Estimates from a network trained on simulations (not first-principles results).

Ag3NiF6 (silver nickel fluoride) (space group P21/c), T = 300 K; ML-r²SCAN+U; isotopically pure lattice thermal conductivity 0.87 W/(m·K)
AlZnSeN (space group Pmc21); ML-r²SCAN; isotropic average of the lattice thermal conductivity tensor at 300 K without isotopic disorder (phonon Boltzmann equation, r2SCAN meta-GGA) 23.1 W/(m·K)
BaSm2PtO5 (barium samarium platinum oxide) (space group P4/mbm), T = 300 K; ML-r²SCAN; isotopically pure lattice thermal conductivity 3.21 W/(m·K)
LiLuS2 (lithium lutetium sulfide) (space group P63/mmc), T = 300 K; ML-r²SCAN+rVV10; isotopically pure lattice thermal conductivity 3.6 W/(m·K)
InGeSiAs (space group Cc), at 300 K; ML-r²SCAN; isotopically pure lattice thermal conductivity 18.4 W/(m·K)
SrNbVO6 (strontium niobium vanadium oxide) (space group P3), T = 300 K; ML-r²SCAN; isotopically pure lattice thermal conductivity 3.08 W/(m·K)
Ba2Cr2O5 (space group Pbam), at 300 K; ML-r²SCAN+U; isotopically pure lattice thermal conductivity 5.6 W/(m·K)
PuSn9O20 (space group C2/m); ML-r²SCAN; isotropic average of the lattice thermal conductivity tensor at 300 K without isotopic disorder (phonon Boltzmann equation, r2SCAN meta-GGA) 22.9 W/(m·K)
Gd4TaMnAlO11 (space group C2), at 300 K; ML-r²SCAN; isotopically pure lattice thermal conductivity 4.0 W/(m·K)
lithium niobate (space group R3c), T = 300 K; ML-r²SCAN; isotopically pure lattice thermal conductivity 5.0 W/(m·K)
CdBeGe2As4 (space group I-4), T = 300 K; ML-r²SCAN+rVV10; isotopically pure lattice thermal conductivity 14.6 W/(m·K)
cesium periodate (space group I41/a), T = 300 K; ML-r²SCAN; isotopically pure lattice thermal conductivity 0.75 W/(m·K)
As2Te3 (space group R-3m), temperature: 300; ML-r²SCAN+D4; isotropic average of the lattice thermal conductivity tensor at 300 K without isotopic disorder (phonon Boltzmann equation, r2SCAN meta-GGA) 1.37 W/(m·K)
Zn2Os3O8 (zinc osmium oxide) (space group C2/c), T = 300 K; ML-r²SCAN+U; isotopically pure lattice thermal conductivity 10.8 W/(m·K)
Pr3CBr5 (space group C2/m), temperature: 300; ML-r²SCAN; isotropic average of the lattice thermal conductivity tensor at 300 K without isotopic disorder (phonon Boltzmann equation, r2SCAN meta-GGA) 0.69 W/(m·K)
Al2BiSbO8 (space group Cmmm), T = 300 K; ML-r²SCAN; isotopically pure lattice thermal conductivity 26.0 W/(m·K)